Estimates, from a fitted model

compound | ML-estimated band gap [eV]
Tl2AlSbSe4 (I4/mcm, No. 140), 1.42
GaAs0.9Bi0.1, 0.82
LiBi0.6Sb0.4Te2, 0.06
K3GaBi2O6 (potassium gallium bismuth oxide), 2.85
In0.59Ga0.41CuSe2, 1.23
H2HgO2, 3.59
Rb0.8Cs0.2O1.87 (rubidium cesium oxide), 1.95
Mg0.89Hg0.11Se, 2.78
Cs2NaSb0.96Bi0.04Cl6, 3.04
CaSn(ScS3)2, 1.75
Be2SeO, 3.77
BeGeSb2, 0.70
In2AgIO3, 2.06
Hf0.1Ti0.9Se2 (hafnium titanium selenide), 0.08
SrMn1.57Cr0.43BiO6, 1.29
Sr6La6Ge3W2O27, 3.89
SrBiSe2F, 0.77
Sr2Ge2ZrMnS6, 1.71
GdZn4Bi3O10 (gadolinium zinc bismuth oxide), 2.83
Si0.92Ge0.08O2, 7.89
P-62m K3V1.5Nb1.5Ge2O13, 2.99
HgNaGaS3 (mercury sodium gallium sulfide), 2.71
C2H7As3S, 2.84
C2.91Si0.09N4, 4.30